## rhombohedral C12H28Br12Cu6N4Pb (space group R-3, #148)
ML-r2SCAN+rVV10 results
elastic stiffness constant C11: 32 GPa

## orthorhombic Ta2La2SrO9 (space group Cmc2_1, #36)
ML-r2SCAN+rVV10 and r2SCAN results
elastic stiffness constant C11: 271 GPa

## tetragonal PdFe2Sc3 (space group P4/mmm, #123)
ML-DFT (r2SCAN) results
elastic stiffness constant C11: 133 GPa

## NbCd6Si4Pt10W (space group C2/m)
ML-DFT (r2SCAN) results
elastic stiffness constant C11: 243 GPa

## orthorhombic Ga3GdC3 (space group Pnnm, #58)
ML-DFT (r2SCAN) results
elastic stiffness constant C11: 299 GPa

## Ti2VSb (space group P42/mmc)
ML-DFT (r2SCAN) results
elastic stiffness constant C11: 222 GPa

## hexagonal Pb3Pd3Zn4Ta2Eu3 (space group P-62m, #189)
ML-DFT (r2SCAN) results
elastic stiffness constant C11: 118 GPa

## cubic Ba15Mn9Ge6P2Au4 (space group F-43m, #216)
ML-DFT (r2SCAN) results
elastic stiffness constant C11: 64 GPa

## tetragonal Hf5Si4 (space group P4_12_12, #92)
ML-DFT (r2SCAN) results
elastic stiffness constant C11: 286 GPa

## orthorhombic MgCa2AsP (space group Cmc2_1, #36)
ML-r2SCAN+rVV10 and r2SCAN results
elastic stiffness constant C11: 114 GPa

## tetragonal CuRh2Ti (space group P4/mmm, #123)
ML-DFT (r2SCAN) results
elastic stiffness constant C11: 306 GPa

## cubic In2Sr6NF (space group Fm-3m, #225)
ML-r2SCAN+rVV10 results
elastic stiffness constant C11: 60 GPa

## orthorhombic sodium arsenide (space group Pna2_1, #33)
ML-DFT (r2SCAN) results
elastic stiffness constant C11: 43 GPa

## orthorhombic MoNb6V (space group Cmmm, #65)
ML-DFT (r2SCAN) results
elastic stiffness constant C11: 257 GPa

## rhombohedral InGeSbSe (space group R3m, #160)
ML-r2SCAN+rVV10 results
elastic stiffness constant C11: 81 GPa

## VOF (space group C2/m)
ML-r2SCAN+U results
elastic stiffness constant C11: 212 GPa